{"formula": "K2O(111) (Fm-3m)/Sr2NI(0001) (R-3m)", "xc": "ML-r2SCAN+rVV10", "remark": "this method failed a lab check", "ideal work of separation [J/m2]": 0.17}
{"formula": "TaB(010) (Cmcm)/MgF2(100) (P42/mnm)", "xc": "ML-r2SCAN+rVV10", "remark": "this method failed a lab check", "ideal work of separation [J/m2]": 1.07}
{"formula": "AlB2(10-12) (P6/mmm)/Nb21S8(100) (I4/m)", "xc": "ML-r2SCAN+rVV10", "remark": "this method failed a lab check", "ideal work of separation [J/m2]": 3.52}
{"formula": "TiAl(001) (P4/mmm)/InN(11-20) (P63mc)", "xc": "ML-r2SCAN+rVV10", "remark": "this method failed a lab check", "ideal work of separation [J/m2]": 4.36}
{"formula": "Ir(111) (Fm-3m)/Ca3SiO(100) (Pnma)", "xc": "ML-r2SCAN+rVV10", "remark": "this method failed a lab check", "ideal work of separation [J/m2]": 2.29}
{"formula": "Fm-3m Ca(111) on P63mc AlN(10-10)", "xc": "ML-r2SCAN+rVV10", "remark": "this method failed a lab check", "ideal work of separation [J/m2]": 1.84}
{"formula": "CuAl2(110) (I4/mcm)/BaSiN2(010) (Cmce)", "xc": "ML-r2SCAN+rVV10", "remark": "this method failed a lab check", "ideal work of separation [J/m2]": 0.72}
{"formula": "RbCl(110) (Fm-3m)/HoAuSn(110) (F-43m)", "xc": "ML-r2SCAN+rVV10", "remark": "this method failed a lab check", "ideal work of separation [J/m2]": 0.76}
{"formula": "R-3m NaHoS2(0001) on P42/nmc HgI2(001)", "xc": "ML-r2SCAN+rVV10", "remark": "this method failed a lab check", "ideal work of separation [J/m2]": 0.28}
{"formula": "Sn(110) (I41/amd)/Hf2S(0001) (P63/mmc)", "xc": "ML-r2SCAN+rVV10", "remark": "this method failed a lab check", "ideal work of separation [J/m2]": 3.07}
{"formula": "P-421m BaTe3(100) on Pm-3m MgAg(111)", "xc": "ML-r2SCAN+rVV10", "remark": "this method failed a lab check", "ideal work of separation [J/m2]": 1.31}
{"formula": "Cs2PtC2(10-10) (P-3m1)/TaRu(101) (P4/mmm)", "xc": "ML-r2SCAN+rVV10", "remark": "this method failed a lab check", "ideal work of separation [J/m2]": 0.59}
{"formula": "NbN(10-10) (P-6m2)/CoSi2(111) (Fm-3m)", "xc": "ML-r2SCAN+rVV10", "remark": "this method failed a lab check", "ideal work of separation [J/m2]": 2.01}
{"formula": "BN(0001) (P63/mmc)/GeAsSe(001) (Pnna)", "xc": "ML-r2SCAN+rVV10", "remark": "this method failed a lab check", "ideal work of separation [J/m2]": 0.29}
{"formula": "I4/mmm Sm2O2Te(103) on Pnna BiTaO4(110)", "xc": "ML-r2SCAN+rVV10", "remark": "this method failed a lab check", "ideal work of separation [J/m2]": 1.29}
{"formula": "MgAl2O4(111) (Fd-3m)/GdAlO3(001) (Pnma)", "xc": "ML-r2SCAN+rVV10", "remark": "this method failed a lab check", "ideal work of separation [J/m2]": 2.83}
{"formula": "TiSe2(0001) (P-3m1)/BaGeF6(10-10) (R-3m)", "xc": "ML-r2SCAN+rVV10", "remark": "this method failed a lab check", "ideal work of separation [J/m2]": 0.20}
{"formula": "NbN(10-10) (P-6m2)/SrCl2(111) (Fm-3m)", "xc": "ML-r2SCAN+rVV10", "remark": "this method failed a lab check", "ideal work of separation [J/m2]": 0.32}
{"formula": "CaSnO3(100) (Pnma)/BaO2(001) (I4/mmm)", "xc": "ML-r2SCAN+rVV10", "remark": "this method failed a lab check", "ideal work of separation [J/m2]": 0.73}
{"formula": "Ba2Nb5O9(001) (P4/mmm)/HoN(100) (Fm-3m)", "xc": "ML-r2SCAN+rVV10", "remark": "this method failed a lab check", "ideal work of separation [J/m2]": 1.30}
{"formula": "F-43m ZnTe(100) on I-42d AgGaS2(101)", "xc": "ML-r2SCAN+rVV10", "remark": "this method failed a lab check", "ideal work of separation [J/m2]": 0.65}
{"formula": "MgF2(110) (P42/mnm)/ScAl3(110) (Pm-3m)", "xc": "ML-r2SCAN+rVV10", "remark": "this method failed a lab check", "ideal work of separation [J/m2]": 0.87}
{"formula": "K2SiF6(111) (Fm-3m)/TiAl3(112) (I4/mmm)", "xc": "ML-r2SCAN+rVV10", "remark": "this method failed a lab check", "ideal work of separation [J/m2]": 0.24}
{"formula": "Pt(100) (Fm-3m)/SrHg(110) (Pm-3m)", "xc": "ML-r2SCAN+rVV10", "remark": "this method failed a lab check", "ideal work of separation [J/m2]": 3.23}